Rough figures, taken from calculations and perturbed at random

At the approximate HSE06 level, a complex of one Ba atom in place of a host Hf atom and Ta at a site normally held by Hf at nearest-neighbour separation in monoclinic HfO2 (P21/c) (remark: the host may rearrange around Ba_Hf–Ta_Hf(+2); a lower state of Ba_Hf–Ta_Hf(+2) may be missing; the host may rearrange around Ba_Hf–Ta_Hf(+1)) shows a location of ε(+2/+1) above the valence band edge of 0.38 eV.